Surrogate-model predictions

{"compound": "sinoite (Si2N2O)", "system": "carbon–strontium complex (C_O–Sr_Si)", "method": "estimated HSE06 hybrid DFT", "association energy for neutral defects (isolated defects minus complex) [eV]": 2.32}
{"compound": "α-Al2O3", "space_group": "R-3c", "system": "Be on Al's site next to Zr on Al's site", "method": "estimated HSE06 hybrid DFT", "association energy for (Be_Al–Zr_Al)²⁺ formed from Be_Al¹⁺ + Zr_Al¹⁺ (isolated defects minus complex) [eV]": 0.06}
{"compound": "low quartz (SiO2)", "system": "fluorine–sulfur complex (F_O–S_O)", "method": "estimated HSE06 hybrid DFT", "association energy for (F_O–S_O)¹⁻ formed from F_O¹⁻ + S_O⁰ (isolated defects minus complex) [eV]": 0.72}
{"compound": "cubic Y2O3", "space_group": "Ia-3", "system": "Ca on Y's site next to Zn on Y's site", "method": "ML-HSE06 hybrid DFT", "association energy for (Ca_Y–Zn_Y)²⁻ formed from Ca_Y¹⁻ + Zn_Y¹⁻ (isolated defects minus complex) [eV]": -0.08}
{"compound": "bixbyite In2O3", "space_group": "Ia-3", "system": "N on O's site next to interstitial Cu", "method": "ML-estimated HSE06 hybrid DFT", "association energy for (N_O–Cu_i)²⁺ formed from N_O⁰ + Cu_i²⁺ (isolated defects minus complex) [eV]": 0.63}
{"compound": "hexagonal La2O3", "system": "tungsten–zinc complex (W_La–Zn_La)", "method": "estimated HSE06 hybrid DFT", "association energy for Fermi level in the middle of the gap (isolated defects minus complex) [eV]": 0.95}
{"compound": "monoclinic HfO2", "space_group": "P21/c", "system": "niobium–niobium complex (Nb_Hf–Nb_Hf)", "method": "ML-estimated HSE06 hybrid DFT", "association energy for (Nb_Hf–Nb_Hf)¹⁻ formed from Nb_Hf¹⁻ + Nb_Hf⁰ (isolated defects minus complex) [eV]": 0.2}
{"compound": "monoclinic ZrO2", "space_group": "P21/c", "system": "aluminum–sodium complex (Al_Zr–Na_i)", "method": "surrogate HSE06 hybrid DFT", "association energy for (Al_Zr–Na_i)⁰ formed from Al_Zr¹⁻ + Na_i¹⁺ (isolated defects minus complex) [eV]": 0.98}
{"compound": "rutile GeO2", "space_group": "P42/mnm", "system": "Ca on Ge's site next to P on Ge's site", "method": "estimated HSE06 hybrid DFT", "association energy for (Ca_Ge–P_Ge)⁰ formed from Ca_Ge¹⁻ + P_Ge¹⁺ (isolated defects minus complex) [eV]": 1.15}
{"compound": "C", "space_group": "Fd-3m", "system": "bismuth–hydrogen complex (Bi_C–H_C)", "method": "ML-HSE06 hybrid DFT", "association energy for (Bi_C–H_C)⁰ formed from Bi_C¹⁺ + H_C¹⁻ (isolated defects minus complex) [eV]": 5.42}
{"compound": "wurtzite GaN", "space_group": "P63mc", "system": "Ba on Ga's site next to Be on Ga's site", "method": "ML-estimated HSE06 hybrid DFT", "association energy for (Ba_Ga–Be_Ga)¹⁻ formed from Ba_Ga⁰ + Be_Ga¹⁻ (isolated defects minus complex) [eV]": 0.98}
{"compound": "InGaZnO4", "space_group": "P2/m", "system": "tantalum–tungsten complex (Ta_Zn–W_Ga), an ordered alloy", "method": "surrogate HSE06 hybrid DFT", "association energy for (Ta_Zn–W_Ga)⁴⁺ formed from Ta_Zn²⁺ + W_Ga²⁺ (isolated defects minus complex) [eV]": -0.85}
{"compound": "wurtzite ZnO", "space_group": "P63mc", "system": "chlorine–strontium complex (Cl_O–Sr_Zn)", "method": "ML-estimated HSE06 hybrid DFT", "association energy for (Cl_O–Sr_Zn)¹⁺ formed from Cl_O¹⁺ + Sr_Zn⁰ (isolated defects minus complex) [eV]": -0.06}
{"compound": "ordered Hf0.5Zr0.5O2", "space_group": "Pc", "system": "gallium–lanthanum complex (Ga_Hf–La_Zr), an ordered alloy", "method": "ML-estimated HSE06 hybrid DFT", "association energy for (Ga_Hf–La_Zr)²⁺ formed from Ga_Hf¹⁺ + La_Zr¹⁺ (isolated defects minus complex) [eV]": 1.19}
{"compound": "molybdenite (MoS2)", "space_group": "P63/mmc", "system": "selenium–cobalt complex (Se_S–Co_i)", "method": "ML-estimated HSE06 hybrid DFT", "association energy for (Se_S–Co_i)⁰ formed from Se_S⁰ + Co_i⁰ (isolated defects minus complex) [eV]": -0.07}
{"compound": "4H-SiC", "system": "magnesium–potassium complex (Mg_Si–K_i)", "method": "surrogate HSE06 hybrid DFT", "association energy for (Mg_Si–K_i)⁰ formed from Mg_Si¹⁻ + K_i¹⁺ (isolated defects minus complex) [eV]": 1}
{"compound": "zinc-blende GaAs", "space_group": "F-43m", "system": "Se on As's site next to a vacancy of Ga", "method": "ML-estimated HSE06 hybrid DFT", "association energy for Fermi level at the conduction band minimum (isolated defects minus complex) [eV]": 1.41}
{"compound": "β-Ga2O3", "system": "molybdenum–zirconium complex (Mo_Ga–Zr_Ga)", "method": "ML-HSE06 hybrid DFT", "association energy for Fermi level in the middle of the gap (isolated defects minus complex) [eV]": -0.3}
{"compound": "zinc-blende GaSb", "system": "zinc–copper complex (Zn_Ga–Cu_i)", "method": "estimated HSE06 hybrid DFT", "association energy for (Zn_Ga–Cu_i)⁰ formed from Zn_Ga¹⁻ + Cu_i¹⁺ (isolated defects minus complex) [eV]": 0.36}
{"compound": "2H-WS2", "space_group": "P63/mmc", "system": "cadmium–titanium complex (Cd_W–Ti_W)", "method": "ML-HSE06 hybrid DFT", "association energy for (Cd_W–Ti_W)³⁻ formed from Cd_W²⁻ + Ti_W¹⁻ (isolated defects minus complex) [eV]": -0.64}
{"compound": "CuAu-I ordered In0.5Ga0.5As", "space_group": "P-4m2", "system": "manganese–titanium complex (Mn_In–Ti_Ga), an ordered alloy", "method": "estimated HSE06 hybrid DFT", "association energy for neutral defects (isolated defects minus complex) [eV]": 0.75}
{"compound": "zinc-blende BN", "system": "nickel–silicon complex (Ni_B–Si_B)", "method": "ML-HSE06 hybrid DFT", "association energy for neutral defects (isolated defects minus complex) [eV]": 4.75}
{"compound": "wurtzite AlN", "space_group": "P63mc", "system": "P on Al's site next to S on N's site", "method": "surrogate HSE06 hybrid DFT", "association energy for (P_Al–S_N)¹⁻ formed from P_Al²⁻ + S_N¹⁺ (isolated defects minus complex) [eV]": 2.38}
{"compound": "hafnon (HfSiO4)", "system": "gallium–titanium complex (Ga_Hf–Ti_Si)", "method": "surrogate HSE06 hybrid DFT", "association energy for Fermi level at the valence band maximum (isolated defects minus complex) [eV]": 0.35}
{"compound": "diamond cubic Si", "space_group": "Fd-3m", "system": "Al on Si's site next to Au on Si's site", "method": "ML-predicted HSE06 hybrid DFT", "association energy for Fermi level in the middle of the gap (isolated defects minus complex) [eV]": 0.76}
{"compound": "β-Si3N4", "space_group": "P63/m", "system": "iodine–hydrogen complex (I_N–H_i)", "method": "ML-estimated HSE06 hybrid DFT", "association energy for neutral defects (isolated defects minus complex) [eV]": 2.24}
{"compound": "α-SnO", "space_group": "P4/nmm", "system": "scandium–copper complex (Sc_Sn–Cu_i)", "method": "ML-estimated HSE06 hybrid DFT", "association energy for neutral defects (isolated defects minus complex) [eV]": 1.16}
{"compound": "zinc-blende SiGe", "space_group": "F-43m", "system": "interstitial Li next to interstitial Na, an ordered alloy", "method": "ML-estimated HSE06 hybrid DFT", "association energy for Fermi level at the conduction band minimum (isolated defects minus complex) [eV]": 0.13}